# Surrogate-model predictions for real and hypothetical materials (not first-principles results)

Q: What does ML-r2SCAN meta-GGA give for amorphous As55W45 oxide (remark: a learned potential made the glass)?
A: The static dielectric constant is 10.2.

Task: estimate the ML-r2SCAN meta-GGA result for non-crystalline La2O3-TiO2-ZrO2 (38.9 mol% TiO2 and 22.2 mol% ZrO2, balance La2O3) (remark: a learned potential made the glass).
Answer: static dielectric constant 24.5

Task: estimate the ML-r2SCAN meta-GGA result for non-crystalline SiO2-La2O3-SrO (27.6 mol% SrO and 14.9 mol% La2O3, balance SiO2) (remark: a learned potential made the glass).
Answer: static dielectric constant 11.5

Q: What does ML-r2SCAN meta-GGA give for non-crystalline In14S44Sb42 (remark: a learned potential made the glass)?
A: The static dielectric constant is 30.4.

Q: What does ML-r2SCAN meta-GGA give for amorphous Ga43Mg29Nb28 oxide (remark: a learned potential made the glass)?
A: The static dielectric constant is 14.1.

Q: What does ML-r2SCAN meta-GGA give for amorphous Hf63Si37 oxide (remark: a learned potential made the glass)?
A: The static dielectric constant is 11.6.

Task: estimate the ML-r2SCAN meta-GGA result for non-crystalline TiO2-ZrO2-SrO (32 mol% ZrO2 and 30 mol% SrO, balance TiO2) (remark: a learned potential made the glass).
Answer: static dielectric constant 19.4

Q: What does ML-r2SCAN meta-GGA give for non-crystalline Al2O3-ZrO2 (41.3 mol% ZrO2, balance Al2O3) (remark: a learned potential made the glass)?
A: The static dielectric constant is 12.4.

Q: What does ML-r2SCAN meta-GGA give for non-crystalline ZnO-SiO2 (38 mol% SiO2, balance ZnO) (remark: a learned potential made the glass)?
A: The static dielectric constant is 8.6.

Q: What does ML-r2SCAN meta-GGA give for non-crystalline ZrO2-La2O3-Nb2O5 (26.9 mol% La2O3 and 11 mol% Nb2O5, balance ZrO2) (remark: a learned potential made the glass)?
A: The static dielectric constant is 24.2.

Q: What does ML-r2SCAN meta-GGA give for non-crystalline Sc0.61Al0.39O1.5 (remark: a learned potential made the glass)?
A: The static dielectric constant is 15.4.

Q: What does ML-r2SCAN meta-GGA give for non-crystalline Ta2O5/La2O3-doped TiO2 (15.4 mol% Ta2O5 and 8 mol% La2O3) (remark: a learned potential made the glass)?
A: The static dielectric constant is 26.9.